ML-r2SCAN meta-GGA predicts that the (101) face of ThGa₂BaO₆ [I4/mmm] has a surface formation energy of 1.17 J/m².
ML-r²SCAN+rVV10 gives the (021) face of Sc₂AuAgO₄ [Pbcm] a surface formation energy of 1.19 J/m².
ML-r²SCAN+rVV10 predicts that HgC₃BH₄Cl₂ [P1̄] has a bulk modulus of 17.6 GPa.
ML-r²SCAN+U+rVV10 gives HgCuCs₂Cl₆ [P3̄m1] an electron effective mass m* of 8.1 m_e.
ML-HSE06, on the structure from r²SCAN+U predicts that Ca2FrVO5 [Ima2] has a high-frequency relative permittivity of 3.42.
ML-r²SCAN+rVV10 predicts that NaBiSrTe₃ [P2₁/m] has an electron effective mass m* of 0.30 m_e.
ML-r²SCAN+rVV10 predicts that amorphous Ge27Se57Te16 (remark: a learned potential made the glass) has a formation energy of -0.13 eV atom⁻¹.
ML-r2SCAN meta-GGA gives Ga₃Co₈Mn₄Y [Pm3̄m] a heat of formation of -0.15 eV atom⁻¹.
ML-r2SCAN meta-GGA predicts that TeTaO₅ [Cc] has a predicted bandgap of 2.68 eV.
ML-r²SCAN+rVV10 gives BeTe(110) (F4̄3m) covered by Na₂HgO₂(110) (I4/mmm) (remark: this method failed a lab check) a work of separation per unit area of 0.80 J/m².
ML-r²SCAN+rVV10 gives PaPuBr5 [P21/m] (temperature: 300) a directionally averaged lattice thermal conductivity κl at room temperature for a monoisotopic composition (Peierls–Boltzmann equation, r2SCAN) of 0.93 W m⁻¹ K⁻¹.
ML-r2SCAN meta-GGA predicts that ULa₂Sr₃Sb₆ [C2/m] has a predicted bandgap of 0.46 eV.
ML-r²SCAN+rVV10 with HSE06 band edges predicts that W(110) on GeO2(0001) (quartz structure) has an n-SBH of 0.83 eV.
ML-HSE06 + spin-orbit coupling predicts that the AlₓGa₁₋ₓN (x = 0.3125)/InₓGa₁₋ₓN (x = 0.25) heterojunction (substrate: AlN(0001)) (remark: this method failed a lab check) has a CBM of In₀.₂₅Ga₀.₇₅N relative to Al₀.₃₁₂₅Ga₀.₆₈₇₅N of -1.10 eV.
ML-r²SCAN+rVV10 gives Al₄CO₄(110) (Cmc2₁) covered by Sb₂Se₃(100) (Pnma) (remark: this method failed a lab check) a work of separation per unit area of 0.49 J/m².
ML-r2SCAN meta-GGA predicts that the (001) face of Ti₂BaO₅ [P1̄] has a surface formation energy of 0.63 J/m².
ML-r2SCAN meta-GGA gives amorphous Ni₆₅W₃₀Al₅ (remark: a learned potential made the glass) a formation energy of 0.08 eV atom⁻¹.
ML-r2SCAN meta-GGA predicts that NiCuAl₂Zr₈ [P4mm] has a heat of formation of -0.24 eV atom⁻¹.
ML-r2SCAN meta-GGA predicts that PtBi₂Zn₃ [P3̄] has a Drude plasma frequency of 4.17 eV.
ML-r²SCAN+rVV10 predicts that the Li₂O(110)–Os(0001) interface (remark: this method failed a lab check) has an interface separation energy of 1.28 J/m².
ML-r2SCAN meta-GGA predicts that the (111̄) face of MgRb₄OTe₂ [P2₁/c] has an ionization potential (IP) of 3.04 eV.
ML-r²SCAN+U and PBEsol+U gives Mn4Ni11Sb12O36 [C2] an εs of 15.2.
ML-r²SCAN with HSE06 band edges gives Si(111) with a PdSn₃ overlayer (remark: this method failed a lab check) an n-SBH of 0.69 eV.
ML-r²SCAN with HSE06's shift predicts that amorphous B36Au35Zr29 oxide (remark: a learned potential made the glass; this method failed a lab check) has a predicted optical gap E_opt from Tauc extrapolation of 3.85 eV.